Source of all values: a machine-learned model estimating the named method's output, not calculations or measurements. Some random noise has been added.

The surrogate HSE06 functional places the neutral-pair binding energy (positive when the pair is more stable than its separate neutral parts) for a single C interstitial and the Ag_Ti substitutional defect in adjacent positions in the rutile TiO2 lattice at 3.50 eV.
Method: surrogate r2SCAN+rVV10; property: relaxed adhesion energy (work per area to split the interface, minimized over which surface keeps the impurity); structure: Nb(110)/C49-type HfSi2(111) with C at 2.6 atoms per nm² between film and substrate (remark: this method has passed no lab check, and failed one on pairs that react); value: about 3.6 J/m².
Next is germanium with the Nb_Ge substitutional defect sitting right next to substitutional Ni, where surrogate HSE06 puts the pair binding energy (energy of the isolated neutral defects minus that of the neutral pair) at 1.27 eV.
As for a single Pd interstitial at the plane of contact between NiP3 (relaxed from COD 1526484) and Si(110) (remark: an idealized interface), the interface segregation energy (referenced to the dopant inside the semiconductor, negative if the best interface site attracts it) with surrogate r2SCAN comes out at -1.60 eV.
In the surrogate HSE06 description of the nearest-neighbour pair of one Ba atom in place of a host Ge atom and substitutional Sr on the Ge site in Ge (Fd-3m), the association energy (energy released on pairing, with all species neutral) is 2.2 eV.
The value we adopt for the surrogate HSE06 binding energy (separated minus paired, all defects neutral) of the 1NN complex of Bi at a site normally held by N with Be on the N sublattice in Si2N2O is 0.9 eV.
In this work, the segregation energy for the Sb_Si substitutional defect located at the Si(110)/HfZn2 boundary (remark: an idealized interface) at the surrogate r2SCAN level is -1.30 eV.
The surrogate r2SCAN work of separation for an interface holding 1.4e15 atoms/cm² of Cl between Bi(0001) and Ga2O3(100) (β-gallia structure) (remark: not checked against measurements) is 0.07 J/m2.
If you need the binding energy (separated minus paired, all defects neutral) for the first-neighbour pair formed by the Mg_In substitutional defect and an extra Ag atom between lattice sites in InP (F-43m), surrogate HSE06 gives about 1.9 eV.
